{"formula": "tetragonal BaS3(100)/rhombohedral Ga2O3(0001) stack", "xc": "ML-r2SCAN+rVV10 with HSE06 band edges", "valence offset (film less substrate) [eV]": 2.20}
{"formula": "melt-quenched amorphous Si0.49Zr0.31Al0.2O1.9", "xc": "ML-r2SCAN+rVV10", "remark": "a learned potential made the glass", "Young's modulus [GPa]": 88}
{"formula": "Mo2C/ZnO(10-10)", "xc": "ML-r2SCAN with HSE06 band edges", "remark": "this method failed a lab check", "electron barrier [eV]": -0.02}
{"formula": "PdF3", "sg": "Pnma", "xc": "ML-r2SCAN meta-GGA", "plasma frequency [eV]": 2.08}
{"formula": "Au3 Bi2 Fr1 K2", "sg": "R-3m, no. 166", "xc": "ML-r2SCAN+rVV10", "hole mass [m_e]": 0.39}
{"formula": "melt-quenched amorphous Al0.59B0.41OxNy (N/(N+O) = 0.39)", "xc": "ML-r2SCAN with HSE06's shift", "remark": "a learned potential made the glass; this method failed a lab check", "predicted Tauc gap [eV]": 5.06}
{"formula": "melt-quenched amorphous Ta0.64Ga0.19Nb0.17O2.31", "xc": "ML-r2SCAN+rVV10", "remark": "a learned potential made the glass", "formation energy [eV/atom]": -2.84}
{"formula": "Zr3Ga2 on 6H-SiC(0001)", "xc": "ML-r2SCAN meta-GGA", "interface energy [J/m²]": 1.40}
{"formula": "a-SiO2/(Rb,Lu)Ox/a-HfO2 (Rb:Lu = 75:25 in the interlayer)", "xc": "ML-r2SCAN meta-GGA", "remark": "a learned potential made the glass; this method failed a lab check; the HfO2 is largely crystalline", "threshold shift [V]": -1.687}
{"formula": "Cl9 In3 K2 Na1 Y1", "sg": "I41/amd, no. 141", "xc": "ML-r2SCAN+U", "formation energy [eV per atom]": -1.83}
{"formula": "Re11 Ta5", "sg": "Pm, no. 6", "xc": "ML-r2SCAN meta-GGA", "shear modulus [GPa]": 132}
{"formula": "Ba2 O3 Zn1", "sg": "Immm, no. 71", "xc": "ML-r2SCAN meta-GGA", "formation energy [eV per atom]": -2.35}
{"formula": "F5 O6 Ta2 Tl3 W1", "sg": "P21, no. 4", "xc": "ML-r2SCAN+U", "electron effective mass [electron masses]": 1.58}
{"formula": "Al2GeTe", "sg": "I-42d", "xc": "ML-r2SCAN+rVV10, quasi-harmonic to first order", "mean linear thermal expansion at 300 K by r2SCAN [10⁻⁶/K]": 5.8}
{"formula": "AlxGa1−xAs (x = 0.5)/InAs1−xPx (x = 0.375) heterojunction, pseudomorphic on Ge(001)", "xc": "ML-HSE06 + SOC", "remark": "this method failed a lab check", "hole barrier from the first layer into the second [eV]": -0.39}
{"formula": "Ge1 P1 Pd2(010) surface", "sg": "Pmc21, no. 26", "xc": "ML-r2SCAN meta-GGA", "work function [eV]": 4.92}
{"formula": "Ba2 C2 F3 O6 Y1", "sg": "Pbcn, no. 60", "case": "v_F", "xc": "ML-DD-RSH-CAM", "remark": "further charges may be stable", "transition level above valence band (0/-1) [eV]": 8.15}
{"formula": "melt-quenched amorphous Ga13Ge31Sb16Se40", "xc": "ML-r2SCAN+D3", "remark": "a learned potential made the glass", "formation energy [eV/atom]": -0.17}
{"formula": "Cd1 Mn1 Te2", "sg": "Cm, no. 8", "case": "v_Mn", "xc": "ML-r2SCAN+rVV10 with HSE06 band edges", "remark": "further charges may be stable", "transition level above valence band (0/-1) [eV]": 0.53}
{"formula": "O7 Sc2 Zr2", "sg": "Cmc21, no. 36", "case": "Sc/Zr site exchange, charge: 0", "xc": "ML-r2SCAN meta-GGA", "energy to exchange two nearby atoms [eV]": 0.41}
{"formula": "Al(001) in contact with Ti-terminated PbTiO3(100)", "xc": "ML-r2SCAN+rVV10 with HSE06 band edges", "electron barrier [eV]": 0.39}
{"formula": "hexagonal C(0001)/orthorhombic FeSe2(010) interface", "xc": "ML-r2SCAN+rVV10 with HSE06 band edges", "remark": "this method failed a lab check", "electron barrier [eV]": 1.01}
{"formula": "P42/ncm AuI(001) on Pm-3m RbMnF3(100)", "xc": "ML-r2SCAN+rVV10 with HSE06 band edges", "valence offset (film less substrate) [eV]": 0.82}
{"formula": "CsGaSO3Cl3F", "sg": "P1", "xc": "ML-r2SCAN+rVV10", "formation energy [eV per atom]": -1.77}